amorphous titanium boron silicon oxide (Ti0.66B0.25Si0.09O1.875) was studied in ML-r2SCAN+rVV10 (remark: a learned potential made the glass), where its E_form equals -3.06 eV/atom.

amorphous Fe66Ta21P13 was studied in ML-DFT (r2SCAN) (remark: a learned potential made the glass), where its E_form equals -0.06 eV/atom.